Values estimated by a neural network

We ran ML-r2SCAN, quasi-harmonic to first order on GaScAs₂S₄O₄ [#15] and found that its direction-averaged linear expansion coefficient α_L(300 K) computed with the r2SCAN functional is 11 ppm/K. We ran ML-r2SCAN, quasi-harmonic to first order on Mn₄Ba₂SbAs₃ [#4] and found that its direction-averaged linear expansion coefficient α_L(300 K) computed with the r2SCAN functional is 15 ppm/K. When In₈Na₂₄Se₃S₂₁ [#14] is calculated with ML-r2SCAN, quasi-harmonic to first order, the direction-averaged linear expansion coefficient α_L(300 K) computed with the r2SCAN functional is 23 ppm/K. We ran ML-r2SCAN, quasi-harmonic to first order on Co₂LaP₂ [#129] and found that its direction-averaged linear expansion coefficient α_L(300 K) computed with the r2SCAN functional is 12 ppm/K.